These calculated values have been blurred a little, so none is exact

According to approximate HSE06, a nearest-neighbor pair of interstitial F and As on the Si site in 4H-SiC has a binding energy (positive if they attract) (Fermi level at mid-gap) of 0.4 eV.
According to approximate HSE06, C in place of one O atom next to a Si_Hf substitution in monoclinic HfO2 in P21/c has a binding energy (positive if they attract) (between neutral defects) of 2.57 eV.